Estimates, from a fitted model

Each compound, then its ML-estimated characteristic Debye temperature [K]
Ca₅In₄Bi₅ = 160
Ta₂Fe₃.₂₉Si₀.₇₁ = 395
Si0.94Sn0.06 (space group Fd-3m) = 549
Pb₁.₉Bi₀.₁Pd = 156
HfAl₂P = 418
Pd₃Sn₂ = 236
Li₂SnMo₃ = 309
Gd₅Rh₃ = 171
MgOs₂ (space group P6₃/mmc) = 303
KCr₅Se₈ (space group C2/m) = 254
BaCd₂As₂Mn₂O₂ (space group I4/mmm) = 230
Hf0.02Ti0.98C0.96 = 908
Ce₂Sb₃Ge₅ = 256
Co₂Ga₂Yb (space group I4/mmm) = 278
IrNdSb = 233
Ga₀.₆Al₀.₄Sb = 278
TbPd₂P = 242
LaCu0.16Sb0.24Te2 (space group Pbcm) = 196
RbCrF3 = 353
BCo₄La = 362
K₃Ga₄Ag = 215
Co₇Bi = 336
Sr₂TeO = 210
Sr2TaPSe6 = 191
EuInRh₄ = 244
CuPd₃ = 289
AlSrFeO₄ = 442
Lu0.98Ti0.02Os3B2 = 341
KNaH₂WO₅ (space group Pbca) = 282
GeBi = 165
Ba₂ZnBi₂O₆ = 259
CePdCd₂ (space group Cmcm) = 180